Surrogate-model predictions for known or invented materials.

With ML-r²SCAN+rVV10, we obtain for NbFeNiAs (P21/m) an estimated band gap of 0.00 eV.
With ML-r²SCAN+rVV10, we obtain for the (010) surface of Ti3SiN2 (P-1) a surface energy of 1.86 J/m2.